Estimated by a model fitted to DFT

ML-estimated r2SCAN+rVV10 run on TiAl(110)/CoPt(001) interface finished: separation work = 4.51 J m-2
ML-estimated r2SCAN+rVV10 run on Nb3Ge(100)/ScS(100) interface finished: separation work = 2.02 J m-2